Estimated by a model fitted to DFT

Zr2Si(001) on top of TiB2(10-12) by estimated r2SCAN+rVV10 → work of separation 4.4 J/m²
PdSi(111) on top of Pd2B(010) by estimated r2SCAN+rVV10 → work of separation 2.56 J/m²
InTe(110) on top of ScB2(10-11) by estimated r2SCAN+rVV10 → work of separation 1.83 J/m²
PdSb2(100) on top of YF3(010) by estimated r2SCAN+rVV10 (remark: this method failed a lab check: work of separation) → work of separation 0.24 J/m²
Cu3Au(110) on top of Bi2TeO6(010) by estimated r2SCAN+rVV10 (remark: this method failed a lab check: work of separation) → work of separation 1.62 J/m²
Pm-3n Mo3Si(110) on Ia-3 AgSbF6(110) by estimated r2SCAN+rVV10 (remark: this method failed a lab check: work of separation) → work of separation 3.23 J/m²
P63/mmc Zr(0001) on Im-3m Na(100) by estimated r2SCAN+rVV10 → work of separation 1.15 J/m²
Mo(111) on top of SrHg(100) by estimated r2SCAN+rVV10 → work of separation 2.57 J/m²
Ca2Ta2O7(100) on top of MgSe(100) by estimated r2SCAN+rVV10 → work of separation 0.71 J/m²
Nb3Si2(110) on top of MoGe2(001) by estimated r2SCAN+rVV10 → work of separation 4.34 J/m²
bcc W(100) on top of ZnIn2Te4(100) by estimated r2SCAN+rVV10 (remark: this method failed a lab check: work of separation) → work of separation 2.06 J/m²
Te(10-10) on top of CaH2(011) by estimated r2SCAN+rVV10 → work of separation 0.45 J/m²
HfTe2(0001) on top of Pt2Ge3(001) by estimated r2SCAN+rVV10 → work of separation 0.57 J/m²
P63/mmc Ti3Al(10-10) on P6/mmm ScB2(11-20) by estimated r2SCAN+rVV10 → work of separation 3.76 J/m²
AlAs(110) on top of rhombohedral BaTiO3(11-20) by estimated r2SCAN+rVV10 → work of separation 1.66 J/m²
AlB2-type YSi2(10-10) on top of WC(11-20) by estimated r2SCAN+rVV10 → work of separation 3.37 J/m²
Ni3Se2(10-11) on top of ZnCr2O4(100) by estimated r2SCAN+rVV10 (remark: this method failed a lab check: work of separation) → work of separation 1.3 J/m²
Rh2S3(001) on top of Sc2Te3(001) by estimated r2SCAN+rVV10 → work of separation 1.04 J/m²
Mo2C(101) on top of PdTe2(0001) by estimated r2SCAN+rVV10 → work of separation 2.54 J/m²
MoSi2(001) on top of HoMg(110) by estimated r2SCAN+rVV10 → work of separation 3.22 J/m²
HfRu(111) on top of HfN(100) by estimated r2SCAN+rVV10 → work of separation 3.36 J/m²
Pm(0001) on top of ZnTe(100) by estimated r2SCAN+rVV10 (remark: this method failed a lab check: work of separation) → work of separation 1.94 J/m²
ZrC(100) on top of Ta2B(101) by estimated r2SCAN+rVV10 → work of separation 3.32 J/m²
Fm-3m Cu(110) on Pnma LaYO3(100) by estimated r2SCAN+rVV10 (remark: this method failed a lab check: work of separation) → work of separation 1.32 J/m²
Cu6Sn5(100) on top of CsS(101) by estimated r2SCAN+rVV10 (remark: this method failed a lab check: work of separation) → work of separation 0.83 J/m²
TiC(100) on top of LiZn(111) by estimated r2SCAN+rVV10 → work of separation 1.63 J/m²
LaSn3(100) on top of LiI(100) by estimated r2SCAN+rVV10 (remark: this method failed a lab check: work of separation) → work of separation 0.45 J/m²
V3B2(100) on top of Hf5Te4(110) by estimated r2SCAN+rVV10 → work of separation 2.44 J/m²
Al(111) on top of RbCl(100) by estimated r2SCAN+rVV10 (remark: this method failed a lab check: work of separation) → work of separation 0.27 J/m²
RuO2(110) on top of YB4(001) by estimated r2SCAN+rVV10 → work of separation 4.55 J/m²
YPtSb(100) on top of Ca3SnO(100) by estimated r2SCAN+rVV10 → work of separation 1.22 J/m²
LaRh2(111) on top of ScN(100) by estimated r2SCAN+rVV10 (remark: this method failed a lab check: work of separation) → work of separation 1.7 J/m²